Surrogate-model predictions

ML-HSE06 gives a Mn_{Mg}-S_{O} pair in rock salt magnesia a pair binding energy (energy released on pairing) for neutral defects of 0.44 eV. estimated HSE06 gives a Cl_{O}-Te_{O} pair in cubic indium sesquioxide a pair binding energy (energy released on pairing) for Cl_{O}¹⁺ + Te_{O}⁴⁺ → (Cl_{O}-Te_{O})⁵⁺ of -0.81 eV. estimated HSE06 predicts that a Nb_{Si}-Y_{Si} pair in orthorhombic disilicon dinitride oxide [Cmc2₁, #36] has a pair binding energy (energy released on pairing) for Nb_{Si}¹⁺ + Y_{Si}¹⁻ → (Nb_{Si}-Y_{Si})⁰ of 1.03 eV. ML-predicted HSE06 gives an In_{Zr}-Ta_{Zr} pair in monoclinic zirconium oxide [P2₁/c, #14] a pair binding energy (energy released on pairing) for In_{Zr}¹⁺ + Ta_{Zr}¹⁺ → (In_{Zr}-Ta_{Zr})²⁺ of -0.05 eV. ML-HSE06 predicts that C on Al's site next to interstitial Li in theta-Al2O3 [C2/m] has a pair binding energy (energy released on pairing) for C_{Al}²⁻ + Liᵢ¹⁻ → (C_{Al}-Liᵢ)³⁻ of 3.01 eV. estimated HSE06 predicts that Li on La's site next to Si on La's site in hexagonal La2O3 [P-3m1] has a pair binding energy (energy released on pairing) for Li_{La}²⁻ + Si_{La}¹⁻ → (Li_{La}-Si_{La})³⁻ of 0.23 eV. estimated HSE06 gives a Ga_{P}-K_{In} pair in zinc blende indium(III) phosphide [F4̄3m, #216] a pair binding energy (energy released on pairing) for Ga_{P}⁰ + K_{In}²⁻ → (Ga_{P}-K_{In})²⁻ of 0.39 eV. ML-estimated HSE06 gives an Y_{In}-Feᵢ pair in CuAu-I ordered In₀.₅Ga₀.₅As [P4̄m2, #115] (modeled as an ordered alloy) a pair binding energy (energy released on pairing) for Y_{In}⁰ + Feᵢ¹⁺ → (Y_{In}-Feᵢ)¹⁺ of 0.14 eV. ML-estimated HSE06 gives a C_{Ga}-Liᵢ pair in wurtzite gallium(III) nitride a pair binding energy (energy released on pairing) for C_{Ga}¹⁺ + Liᵢ¹⁺ → (C_{Ga}-Liᵢ)²⁺ of 0.32 eV. ML-predicted HSE06 predicts that an In_{Ti}-Sb_{Ti} pair in tetragonal strontium titanium oxide has a pair binding energy (energy released on pairing) for neutral defects of 2.99 eV. ML-estimated HSE06 gives a Ca_{Si}-Sc_{Si} pair in alpha-quartz silicon dioxide [P3₂21, #154] a pair binding energy (energy released on pairing) for Ca_{Si}²⁻ + Sc_{Si}¹⁻ → (Ca_{Si}-Sc_{Si})³⁻ of -1.71 eV. ML-predicted HSE06 predicts that N on O's site next to a vacancy of Zr in HfZrO4 [Pc] (an ordered alloy) has a pair binding energy (energy released on pairing) for N_{O}¹⁻ + Vac_{Zr}⁴⁻ → (N_{O}-Vac_{Zr})⁵⁻ of -0.67 eV.